Estimated by a model fitted to DFT

The Li_Sn-Cu_i pair in rutile SnO2 (space group P42/mnm) was studied in surrogate HSE06 (remark: shallow levels aren't counted), where its transition level for +1/0 relative to the VBM equals 0.76 eV.
Within ML-estimated HSE06, substitutional Ag on the Si site immediately neighbouring a single Se atom replacing Si in silicon (remark: shallow levels aren't counted) is found to have a transition level above valence band (+2/+1) of 0.02 eV.
Within ML-predicted HSE06, a vacancy left by a missing Si atom paired with one Mg atom in place of a host Si atom at nearest-neighbour distance in α-quartz SiO2 (remark: shallow levels aren't counted) is found to have a location of ε(-1/-2) above the valence band edge of 3.7 eV.
Within ML-estimated HSE06, N on O's site next to W on Ga's site in β-Ga2O3 (remark: shallow levels aren't counted) is found to have a +4/+2 level, VBM-referenced of 0.54 eV.
Within surrogate HSE06, Ag on Al's site next to interstitial Cl in alpha-Al2O3 (space group R-3c) (remark: shallow levels aren't counted) is found to have a transition level above valence band (0/-1) of 1.93 eV.
Within ML-estimated HSE06, Ag on Hf's site next to interstitial Li in monoclinic HfO2 (space group P21/c) (remark: shallow levels aren't counted) is found to have a -1/-2 ionization level above the VBM of 1.69 eV.
A nearest-neighbor pair of K replacing a Si atom and a Ge_Si substitution in 4H-SiC was studied in surrogate HSE06 (remark: shallow levels aren't counted), where its transition level above valence band (+1/0) equals 0.79 eV.
One Mo atom in place of a host In atom and one W atom in place of a host In atom on neighbouring sites in bixbyite In2O3 (space group Ia-3) was studied in ML-predicted HSE06 (remark: shallow levels aren't counted), where its transition level for +5/+4 relative to the VBM equals 1.34 eV.
Within ML-estimated HSE06, a complex of a single Si atom replacing Al and one K atom in an interstitial position at nearest-neighbour separation in wurtzite AlN (remark: shallow levels aren't counted) is found to have a ε(+2/0) above the valence band maximum of 4.54 eV.
The nearest-neighbour configuration of the Co interstitial and Be at a site normally held by Ga in zinc-blende GaP was studied in ML-predicted HSE06 (remark: shallow levels aren't counted), where its 0/-1 level relative to the VBM equals 2.22 eV.
Within ML-HSE06, P on O's site next to Sr on Zr's site in monoclinic ZrO2 (remark: shallow levels aren't counted) is found to have a transition level above valence band (+5/+3) of 1.58 eV.
Within estimated HSE06, Cd on Cu's site next to Nb on Cu's site in cuprite Cu2O (remark: shallow levels aren't counted) is found to have a E(+1/0) − E_VBM of 1.67 eV.
Within ML-HSE06, N at an O site beside Be substituting for Hf in hafnon (HfSiO4) (remark: shallow levels aren't counted) is found to have a ε(0/-1) − E_V of 2.38 eV.
Within ML-HSE06, Nb in place of one Zn atom next to a Cr_i interstitial in InGaZnO4 (space group P2/m) (an ordered alloy) (remark: shallow levels aren't counted) is found to have an energy of the +6/+5 transition above the valence band top of 0.69 eV.
Within ML-estimated HSE06, a complex of a single Sc atom replacing C and one N atom in an interstitial position at nearest-neighbour separation in C (space group Fd-3m) (remark: shallow levels aren't counted) is found to have a thermodynamic charge transition level (0/-1) from the valence band of 3.47 eV.
Within estimated HSE06, Co at an interstitial site immediately neighbouring Ta occupying one B site in cubic BAs (space group F-43m) (remark: shallow levels aren't counted) is found to have a transition level above valence band (+2/+1) of 0.61 eV.